Surrogate-model predictions

We ran ML-estimated DFT-HSE06 on the complex formed by Sc incorporated on the Hf sublattice and La incorporated on the Hf sublattice in hafnon (HfSiO₄) (remark: shallow levels aren't counted) and found that its transition level above valence band (0/-1) is 0.71 eV.
When the complex formed by Ca incorporated on the Al sublattice and B incorporated on the Al sublattice in α-Al₂O₃ (space group R3̄c) is calculated with ML-DFT-HSE06 (remark: shallow levels aren't counted), the transition level above valence band (0/-1) is 1.58 eV.